Machine-learning estimates, not calculations

With ML-estimated HSE06, we obtain for a complex of Si on the Al site and a Cl atom at an interstitial site in wurtzite AlN a binding energy associated with Si_Al(+1) + Cl_i(0) → Si_Al–Cl_i(+1) of 0.29 eV.
With ML-HSE06, we obtain for a complex of substitutional hafnium on the lanthanum sublattice and scandium replacing a lanthanum atom in hexagonal La2O3 a charge-neutral pair binding energy of 0.25 eV.
With ML-HSE06, we obtain for S on the O site paired with a Na atom at an interstitial site in theta-Al2O3 a binding energy, neutral complex from neutral partners of 0.29 eV.
With ML-estimated HSE06, we obtain for La on Hf's site next to interstitial Cr in monoclinic HfO2 in P21/c a binding energy (positive if they attract) (La_Hf(-1) + Cr_i(-2) → La_Hf–Cr_i(-3)) of -0.05 eV.
With ML-HSE06, we obtain for the B_Ga-Co_i complex in hexagonal GaN a binding energy (positive if they attract) (B_Ga(0) + Co_i(+3) → B_Ga–Co_i(+3)) of 1.38 eV.
With ML-HSE06, we obtain for one Zn atom in place of a host O atom and the Ti-on-Zn substitution side by side in wurtzite ZnO a complex binding energy with E_F at the valence band's top of -2.23 eV.
Calculations on the Cu_i-Fe_i pair in α-quartz SiO2 with surrogate HSE06 yield a binding energy associated with Cu_i(0) + Fe_i(0) → Cu_i–Fe_i(0) of 1.29 eV.
Calculations on an extra Na atom between lattice sites paired with Sb at a site normally held by Si at nearest-neighbour distance in silicon with ML-HSE06 yield a binding energy (positive if they attract) (Sb_Si(+1) + Na_i(+1) → Sb_Si–Na_i(+2)) of -0.39 eV.
With surrogate HSE06, we obtain for P at a site normally held by C as a nearest neighbour of the Ag_Si substitutional defect in 4H-SiC an association energy for Ag_Si(-2) + P_C(+1) → Ag_Si–P_C(-1) of 1.36 eV.
Calculations on the first-neighbour pair formed by Sr on the In sublattice and interstitial N in InGaZnO4 in P2/m (an ordered alloy) with surrogate HSE06 yield a complex binding energy with E_F at the conduction band's bottom of -0.2 eV.
Calculations on N substituting for O and the Cu_i defect on neighbouring sites in rutile GeO2 in P42/mnm with surrogate HSE06 yield a binding energy of the complex formed via N_O(0) + Cu_i(+3) → N_O–Cu_i(+3) of 0.46 eV.
With estimated HSE06, we obtain for the Ca_Ga-Sn_Ga pair in β-Ga2O3 in C2/m a fixed-charge binding energy (q = 0) of 0.42 eV.
With ML-HSE06, we obtain for Mn in place of one Cu atom beside As replacing an O atom in cuprite Cu2O a binding energy (attraction positive) for As_O(-1) + Mn_Cu(+1) → As_O–Mn_Cu(0) of 1.15 eV.
With estimated HSE06, we obtain for P replacing an O atom next to Sc on the Si site in Si2N2O in Cmc21 a binding energy (positive if they attract) (P_O(+1) + Sc_Si(0) → P_O–Sc_Si(+1)) of 2.15 eV.
Calculations on the first-neighbour pair formed by Ba on the Si sublattice and Cd substituting for Zr in zircon, ZrSiO4 with ML-predicted HSE06 yield an energy gain upon Ba_Si(+2) + Cd_Zr(0) → Ba_Si–Cd_Zr(+2) of 1.23 eV.
Calculations on the Be_In-Ge_In complex in bixbyite In2O3 with ML-predicted HSE06 yield a binding energy (Fermi level at the host's own trapped hole's level) of -0.49 eV.